{"compound": "Na5TiCuPd2S7", "space_group": "P21/c", "system": "interstitial Na", "method": "ML-r2SCAN with HSE06 band edges", "remark": "further charges may be stable", "transition level ε(+/0) measured from the VBM [eV]": 1.8}
{"compound": "Au₂CuP₂Rb₅", "space_group": "Immm", "system": "(100) face", "method": "ML-r2SCAN+rVV10", "valence band maximum below the vacuum level [eV]": 1.6}
{"compound": "Au₂LaPSi", "space_group": "I4mm", "method": "ML-DFT (r2SCAN)", "ħω_p [eV]": 4.0}
{"compound": "Cmcm YGe3(001) on I-42d MgGeP2(110)", "method": "ML-r2SCAN+rVV10 with HSE06 band edges", "remark": "this method failed a lab check", "Ec − EF at the interface [eV]": 0.9}